Values estimated by a neural network for real and hypothetical materials (not calculations).

At the ML-r2SCAN+rVV10 level, the (001) face of Cl5MgTl3 [I4/mcm] shows a valence band maximum below the vacuum level of 6.38 eV.